Estimated by a model fitted to DFT

* HfZrO4 (HZO) in Pc, defect pair of boron replacing hafnium and potassium replacing zirconium, an ordered alloy: surrogate DFT-HSE06 (remark: shallow levels aren't counted) charge-state transition level (0/−) referenced to the VBM 1.31 eV
* rhombohedral lanthanum aluminate in R-3c, defect pair of rhenium replacing aluminum and silicon replacing lanthanum: ML-DFT-HSE06 (remark: shallow levels aren't counted) charge-state transition level (4+/3+) referenced to the VBM 2.2 eV
* m-hafnium oxide, defect pair of tellurium replacing oxygen and zirconium replacing hafnium: estimated DFT-HSE06 (remark: shallow levels aren't counted) charge-state transition level (0/−) referenced to the VBM 5.3 eV
* zinc blende gallium antimonide in F-43m, defect pair of fluorine replacing antimony and silicon replacing gallium: ML-predicted DFT-HSE06 (remark: shallow levels aren't counted) charge-state transition level (3+/+) referenced to the VBM 0 eV
* sapphire (alumina), defect pair of the lithium interstitial and the nitrogen interstitial: surrogate DFT-HSE06 (remark: shallow levels aren't counted) charge-state transition level (0/2−) referenced to the VBM 7.89 eV
* c-silicon, defect pair of the lithium interstitial and the vanadium interstitial: estimated DFT-HSE06 (remark: shallow levels aren't counted) charge-state transition level (+/0) referenced to the VBM 0.89 eV
* 4H-silicon carbide, defect pair of indium replacing silicon and magnesium replacing silicon: ML-DFT-HSE06 (remark: shallow levels aren't counted) charge-state transition level (+/0) referenced to the VBM 0.09 eV
* bixbyite indium oxide in Ia-3, defect pair of boron replacing indium and cadmium replacing indium: estimated DFT-HSE06 (remark: shallow levels aren't counted) charge-state transition level (0/−) referenced to the VBM 1.16 eV
* w-aluminum nitride, defect pair of tin replacing aluminum and a nitrogen monovacancy: surrogate DFT-HSE06 (remark: shallow levels aren't counted) charge-state transition level (+/0) referenced to the VBM 3.33 eV
* monoclinic gallium oxide, defect pair of hafnium replacing gallium and niobium replacing gallium: ML-estimated DFT-HSE06 (remark: shallow levels aren't counted) charge-state transition level (3+/2+) referenced to the VBM 2.45 eV
* 2H-tungsten diselenide, defect pair of silicon replacing selenium and a tungsten monovacancy: ML-DFT-HSE06 (remark: shallow levels aren't counted) charge-state transition level (0/−) referenced to the VBM 0.71 eV
* CuAu-I ordered GaInAs2 in P-4m2, defect pair of boron replacing gallium and the nickel interstitial, an ordered alloy: ML-DFT-HSE06 (remark: shallow levels aren't counted) charge-state transition level (+/0) referenced to the VBM 0.12 eV
* Si2N2O in Cmc21, Lu on Si's site next to W on Si's site: estimated DFT-HSE06 (remark: shallow levels aren't counted) charge-state transition level (2+/+) referenced to the VBM 0.21 eV
* alpha-tin monoxide in P4/nmm, defect pair of lutetium replacing tin and the fluorine interstitial: estimated DFT-HSE06 (remark: shallow levels aren't counted) charge-state transition level (0/−) referenced to the VBM 0.36 eV
* argutite (germanium dioxide), defect pair of magnesium replacing germanium and tantalum replacing germanium: ML-predicted DFT-HSE06 (remark: shallow levels aren't counted) charge-state transition level (0/−) referenced to the VBM 0.81 eV
* wurtzite GaN in P63mc, Mg on Ga's site next to a vacancy of Ga: surrogate DFT-HSE06 (remark: shallow levels aren't counted) charge-state transition level (+/0) referenced to the VBM 0.59 eV
* C (carbon) in Fd-3m, defect pair of substitutional bismuth and substitutional magnesium: ML-DFT-HSE06 (remark: shallow levels aren't counted) charge-state transition level (+/0) referenced to the VBM 2.99 eV
* CaF2 (calcium fluoride) in Fm-3m, defect pair of germanium replacing calcium and phosphorus replacing fluorine: ML-estimated DFT-HSE06 (remark: shallow levels aren't counted) charge-state transition level (8+/6+) referenced to the VBM 1.5 eV
* 2H-MoS2 in P63/mmc, W on Mo's site next to Zn on Mo's site: surrogate DFT-HSE06 (remark: shallow levels aren't counted) charge-state transition level (−/2−) referenced to the VBM 0.66 eV
* hafnon (hafnium silicate), defect pair of carbon replacing hafnium and tungsten replacing silicon: estimated DFT-HSE06 (remark: shallow levels aren't counted) charge-state transition level (2+/+) referenced to the VBM 3.51 eV
* hexagonal lanthanum oxide, defect pair of gallium replacing lanthanum and an oxygen monovacancy: surrogate DFT-HSE06 (remark: shallow levels aren't counted) charge-state transition level (2−/3−) referenced to the VBM 4.92 eV
* wurtzite zinc oxide in P63mc, defect pair of magnesium replacing zinc and nitrogen replacing oxygen: estimated DFT-HSE06 (remark: shallow levels aren't counted) charge-state transition level (3+/0) referenced to the VBM 0.45 eV
* α-quartz silica in P3221, defect pair of fluorine replacing oxygen and the vanadium interstitial: ML-DFT-HSE06 (remark: shallow levels aren't counted) charge-state transition level (0/−) referenced to the VBM 6.94 eV
* rutile titanium dioxide in P42/mnm, defect pair of fluorine replacing oxygen and the carbon interstitial: ML-DFT-HSE06 (remark: shallow levels aren't counted) charge-state transition level (5+/3+) referenced to the VBM 2.13 eV